Machine-learning estimates, not calculations

Q: What does ML-predicted r²SCAN+rVV10 give for the I4/mcm Cr5B3(001)/Fm-3m Co2FeAl(110) interface?
A: The separation work is 5.15 J/m2.

Q: What does ML-predicted r²SCAN+rVV10 give for the Pm-3m ruthenium aluminide (100)/Pm-3m TiTc(111) interface?
A: The separation work is 5.76 J/m2.

Q: What does ML-predicted r²SCAN+rVV10 give for the Pm-3m NbIr3(111)/Fd-3m YPt2(111) interface?
A: The separation work is 4.42 J/m2.

Task: estimate the ML-predicted r²SCAN+rVV10 result for the thallium(0001)/C49-structured titanium disilicide (010) interface (remark: this method has passed no lab check, and failed one on pairs that react).
Answer: ideal work of separation (W_sep) 1.32 J/m2

Q: What does ML-predicted r²SCAN+rVV10 give for the Pm-3m HoMg(100)/I4/mcm dimolybdenum boride (101) interface?
A: The separation work is 3.57 J/m2.

Task: estimate the ML-predicted r²SCAN+rVV10 result for the potassium(110)/Ca-terminated calcium stannate (010) interface (remark: this method failed a lab check: a work of adhesion's change between two substrates).
Answer: ideal work of separation (W_sep) 0.5 J/m2

Q: What does ML-predicted r²SCAN+rVV10 give for the F-43m indium phosphide (111)B/P-421m barium trisulfide (100) interface?
A: The separation work is 1.33 J/m2.

Q: What does ML-predicted r²SCAN+rVV10 give for the Pm-3m ErMg(100)/I41/amd tantalum borate (110) interface (remark: this method failed a lab check: work of separation)?
A: The separation work is 2.47 J/m2.

Q: What does ML-predicted r²SCAN+rVV10 give for the I41/amd tin(100)/I41md niobium phosphide (101) interface?
A: The separation work is 1.96 J/m2.

Task: estimate the ML-predicted r²SCAN+rVV10 result for the Fm-3m copper(111)/P63/mmc zirconium(10-10) interface.
Answer: separation work 3.51 J/m2

Task: estimate the ML-predicted r²SCAN+rVV10 result for the P4/mmm NbRu(101)/P63/mmc chromium aluminum carbide (0001) interface.
Answer: separation work 5.28 J/m2

Q: What does ML-predicted r²SCAN+rVV10 give for the Fm-3m indium monotelluride (100)/I4/mmm indium(101) interface?
A: The separation work is 0.69 J/m2.